{"formula": "amorphous Ga27Se69Ge4", "xc": "ML-r²SCAN with HSE06's shift", "remark": "a learned potential made the glass; this method failed a lab check", "predicted Tauc gap [eV]": 1.43}
{"formula": "a-Sb29Ge7In10Se54", "xc": "ML-r²SCAN with HSE06's shift", "remark": "a learned potential made the glass; this method failed a lab check", "predicted Tauc gap [eV]": 0.99}
{"formula": "a-As49Ge27Se24", "xc": "ML-r²SCAN with HSE06's shift", "remark": "a learned potential made the glass; this method failed a lab check", "predicted Tauc gap [eV]": 0.83}
{"formula": "a-Ga45S55", "xc": "ML-r²SCAN with HSE06's shift", "remark": "a learned potential made the glass; this method failed a lab check", "predicted Tauc gap [eV]": 2.39}
{"formula": "a-Zr5Se74Te21", "xc": "ML-r²SCAN with HSE06's shift", "remark": "a learned potential made the glass; this method failed a lab check", "predicted Tauc gap [eV]": 1.00}
{"formula": "amorphous Si9P17Se74", "xc": "ML-r²SCAN with HSE06's shift", "remark": "a learned potential made the glass; this method failed a lab check", "predicted Tauc gap [eV]": 1.67}
{"formula": "amorphous 78.9HfO2–11.1Al2O3–10ZrO2 (mol%)", "xc": "ML-r²SCAN with HSE06's shift", "remark": "a learned potential made the glass; this method failed a lab check", "predicted Tauc gap [eV]": 5.47}
{"formula": "a-Ga15Si85", "xc": "ML-r²SCAN with HSE06's shift", "remark": "a learned potential made the glass; this method failed a lab check", "predicted Tauc gap [eV]": 1.28}
{"formula": "a-As51In16Te33", "xc": "ML-r²SCAN with HSE06's shift", "remark": "a learned potential made the glass; this method failed a lab check", "predicted Tauc gap [eV]": 0.69}
{"formula": "amorphous 53.8ZrO2–38.7SiO2–4.3B2O3–3.2Na2O (mol%)", "xc": "ML-r²SCAN with HSE06's shift", "remark": "a learned potential made the glass; this method failed a lab check", "predicted Tauc gap [eV]": 5.49}
{"formula": "amorphous 79Ta2O5–21Al2O3 (mol%)", "xc": "ML-r²SCAN with HSE06's shift", "remark": "a learned potential made the glass; this method failed a lab check", "predicted Tauc gap [eV]": 4.75}
{"formula": "amorphous Ti73Si27 oxynitride with 47% N", "xc": "ML-r²SCAN with HSE06's shift", "remark": "a learned potential made the glass; this method failed a lab check", "predicted Tauc gap [eV]": 3.12}
{"formula": "a-BO0.75N0.5", "xc": "ML-r²SCAN with HSE06's shift", "remark": "a learned potential made the glass; this method failed a lab check", "predicted Tauc gap [eV]": 5.32}
{"formula": "amorphous 81CaO–19BaO (mol%)", "xc": "ML-r²SCAN with HSE06's shift", "remark": "a learned potential made the glass; this method failed a lab check", "predicted Tauc gap [eV]": 4.00}
{"formula": "a-Ge29As32Te20Si19", "xc": "ML-r²SCAN with HSE06's shift", "remark": "a learned potential made the glass; this method failed a lab check", "predicted Tauc gap [eV]": 0.62}
{"formula": "amorphous Si50Zn29B21 oxide", "xc": "ML-r²SCAN with HSE06's shift", "remark": "a learned potential made the glass; this method failed a lab check", "predicted Tauc gap [eV]": 4.91}
{"formula": "a-As32Sn6Te42Se20", "xc": "ML-r²SCAN with HSE06's shift", "remark": "a learned potential made the glass; this method failed a lab check", "predicted Tauc gap [eV]": 0.75}
{"formula": "amorphous 66TiO2–34MgO (mol%)", "xc": "ML-r²SCAN with HSE06's shift", "remark": "a learned potential made the glass; this method failed a lab check", "predicted Tauc gap [eV]": 4.20}
{"formula": "a-Ga14As10S76", "xc": "ML-r²SCAN with HSE06's shift", "remark": "a learned potential made the glass; this method failed a lab check", "predicted Tauc gap [eV]": 2.02}
{"formula": "amorphous 48.7Al2O3–19.3Nb2O5–31.9HfO2 (mol%)", "xc": "ML-r²SCAN with HSE06's shift", "remark": "a learned potential made the glass; this method failed a lab check", "predicted Tauc gap [eV]": 4.43}
{"formula": "amorphous 68.4SiO2–17.1Nb2O5–14.5Bi2O3 (mol%)", "xc": "ML-r²SCAN with HSE06's shift", "remark": "a learned potential made the glass; this method failed a lab check", "predicted Tauc gap [eV]": 4.36}
{"formula": "amorphous 31.1P2O5–23.5Al2O3–31.9TiO2–13.4La2O3 (mol%)", "xc": "ML-r²SCAN with HSE06's shift", "remark": "a learned potential made the glass; this method failed a lab check", "predicted Tauc gap [eV]": 4.51}
{"formula": "amorphous 54ZrO2–27GeO2–19TiO2 (mol%)", "xc": "ML-r²SCAN with HSE06's shift", "remark": "a learned potential made the glass; this method failed a lab check", "predicted Tauc gap [eV]": 4.52}
{"formula": "a-As57Se43", "xc": "ML-r²SCAN with HSE06's shift", "remark": "a learned potential made the glass; this method failed a lab check", "predicted Tauc gap [eV]": 1.32}